According to ML-r2SCAN, crystalline WAlN₂ on a-ZrO₂ (remark: a learned potential made the glass; this method failed a lab check) has an effective work function of the metal on the dielectric of 3.93 eV.